ML-r²SCAN+rVV10 predicts that monolayer MoSe2 on Pd(111) has a W_ad (unrelaxed) of 1.32 J m⁻².
ML-r²SCAN+rVV10 predicts that monolayer SnS on HfSiS has a W_ad (unrelaxed) of 0.35 J m⁻².
ML-r²SCAN+rVV10 gives 1L SnO contacted by Au (111) a W_ad (unrelaxed) of 1.12 J m⁻².
ML-r²SCAN+rVV10 predicts that 1L GaS contacted by Pd (110) has a W_ad (unrelaxed) of 1.31 J m⁻².
ML-r²SCAN+rVV10 gives monolayer BiOCl on TaC(100) a W_ad (unrelaxed) of 0.48 J m⁻².
ML-r²SCAN+rVV10 gives 1L MoSSe (Se side down) contacted by Td-WTe2 a W_ad (unrelaxed) of 0.26 J m⁻².
ML-r²SCAN+rVV10 predicts that 1L SnS contacted by Pd (100) has a W_ad (unrelaxed) of 2.48 J m⁻².
ML-r²SCAN+rVV10 gives 1L α-In2Se3 (tetrahedral In down) contacted by Pd (111) a W_ad (unrelaxed) of 1.19 J m⁻².
ML-r²SCAN+rVV10 gives monolayer Bi2Te3 on Au(111) a W_ad (unrelaxed) of 0.75 J m⁻².
ML-r²SCAN+rVV10 gives 1L ZrNCl contacted by ZrC (100) a W_ad (unrelaxed) of 0.52 J m⁻².
ML-r²SCAN+rVV10 gives 1L MoSi2N4 contacted by Al (111) a W_ad (unrelaxed) of 0.32 J m⁻².
ML-r²SCAN+rVV10 gives 1L BiOCl contacted by Sb (0001) a W_ad (unrelaxed) of 0.24 J m⁻².
ML-r²SCAN+rVV10 predicts that 1L PtS2 contacted by VSe2 has a W_ad (unrelaxed) of 0.30 J m⁻².
ML-r²SCAN+rVV10 predicts that monolayer WS2 on VN(100) has a W_ad (unrelaxed) of 0.57 J m⁻².
ML-r²SCAN+rVV10 predicts that monolayer phosphorene on Cd(10-10) has a W_ad (unrelaxed) of 0.51 J m⁻².
ML-r²SCAN+rVV10 predicts that 1L BiOCl contacted by TiSe2 has a W_ad (unrelaxed) of 0.22 J m⁻².